Estimates for ideal, clean interfaces

a Hf₃Si₂(100)/Mo₃Ge(110) junction was studied in ML-r2SCAN+rVV10, where its work of separation equals 4.5 J m⁻².
Within ML-r2SCAN+rVV10, a hexagonal NbN(101̄1)/Nb₂AlC(0001) junction is found to have a work of separation of 4.53 J m⁻².
a BaAgSb(101̄0)/Ba₂ZrS₄(001) junction was studied in ML-r2SCAN+rVV10, where its work of separation equals 0.61 J m⁻².
the Pb(111)/Co-terminated CoSi(111) interface was studied in ML-r2SCAN+rVV10 (remark: this method has passed no lab check, and failed one on pairs that react), where its work of separation equals 1.6 J m⁻².
Within ML-r2SCAN+rVV10, a BaSb₂O₆(112̄0)/La₂Pd₂O₅(110) junction is found to have a work of separation of 1.44 J m⁻².
Fm-3m KF(100) on P21/c TaON(100) was studied in ML-r2SCAN+rVV10, where its work of separation equals 1 J m⁻².
Within ML-r2SCAN+rVV10, an Ag₂F(011̄1)/Zn₂SnO₄(101) [spinel (111)] junction (remark: this method failed a lab check: work of separation) is found to have a work of separation of 1.19 J m⁻².
Within ML-r2SCAN+rVV10, a CoPt(101)/Ba₂ZnN₂(101) junction (remark: this method failed a lab check: work of separation) is found to have a work of separation of 0.85 J m⁻².
a NbSb₂(101̄)/LuN(100) junction was studied in ML-r2SCAN+rVV10 (remark: this method failed a lab check: work of separation), where its work of separation equals 0.78 J m⁻².
a PdCu₃(110)/Si(110) junction was studied in ML-r2SCAN+rVV10 (remark: this method failed a lab check: work of separation), where its work of separation equals 3.14 J m⁻².
Pm-3m LuPd(100) on Pnma Co2Si(001) was studied in ML-r2SCAN+rVV10, where its work of separation equals 3.65 J m⁻².
Within ML-r2SCAN+rVV10, P4/mmm FePt(001) on Fm-3m Pd(111) is found to have a work of separation of 4.48 J m⁻².
Fm-3m Rh2P(111) on C2/m As2Te3(100) was studied in ML-r2SCAN+rVV10 (remark: this method failed a lab check: work of separation), where its work of separation equals 1.01 J m⁻².
the Zr(0001)/β-silicon nitride-structured Si₃N₄(0001) interface was studied in ML-r2SCAN+rVV10 (remark: this method failed its lab check), where its work of separation equals 3.61 J m⁻².
Within ML-r2SCAN+rVV10, a TaS₃(102̄)/NiTe₂(0001) junction is found to have a work of separation of 0.23 J m⁻².
P4/mmm CoPt(100) on I4/mmm Ba4As2O(001) was studied in ML-r2SCAN+rVV10 (remark: this method failed a lab check: work of separation), where its work of separation equals 1.81 J m⁻².
a PrH₂(111)/Nb₅B₆(010) junction was studied in ML-r2SCAN+rVV10, where its work of separation equals 2.66 J m⁻².
a Pt(111)/Pt₃Si(110) junction was studied in ML-r2SCAN+rVV10, where its work of separation equals 3.72 J m⁻².
Within ML-r2SCAN+rVV10, Ag(001) on Sr-ended SrMoO3(001) (cubic perovskite structure) (remark: this method has passed no lab check, and failed one on pairs that react) is found to have a work of separation of 1.02 J m⁻².
a PdAs₂(110)/LiPd(101̄0) junction was studied in ML-r2SCAN+rVV10, where its work of separation equals 2.25 J m⁻².
Pnma PtGe(101) on P6/mmm YB2(10-11) was studied in ML-r2SCAN+rVV10, where its work of separation equals 2.63 J m⁻².
P21212 Pd7Se4(010) on Fm-3m LaMg3(100) was studied in ML-r2SCAN+rVV10, where its work of separation equals 3.31 J m⁻².
P63/mmc InGaO3(10-12) on P-4m2 InGaP2(112) [zincblende (110)] was studied in ML-r2SCAN+rVV10, where its work of separation equals 1.15 J m⁻².
Within ML-r2SCAN+rVV10, a Ca(100)/Ba₃MgNb₂O₉(011̄1) junction (remark: this method failed a lab check: work of separation) is found to have a work of separation of 2.41 J m⁻².